Rough figures, taken from calculations and perturbed at random

monoclinic ZrO2, interstitial Ta atoms in the +2 charge state, unpaired electrons: 1 | approximate r2SCAN | rate-limiting migration barrier (along [1 0 1]): 2.7 eV